Estimates, from a fitted model

For each compound: ML-estimated static dielectric constant; ML-estimated mean atomic volume [Å³]; ML-estimated bulk modulus [GPa]
Sr2TaNO3 = 40.5, 14.6, 138
Tm2Na2ReFe2O10 = 22.1, 11.6, 137
Ba2Ho0.97Dy0.03NbCe0.018O6.04 (Fm-3m) = 40.5, 15.0, 146
La2CdSnO6 = 19.3, 14.2, 141
Ca4As2O9 = 9.1, 14.0, 83
Dy6Mg3Sn3Pd2O20 = 15.0, 12.1, 165
CsIn2TaO6 = 21.7, 15.0, 120
Zr0.3Hf0.7Br2.87 = 8.3, 31, 18.5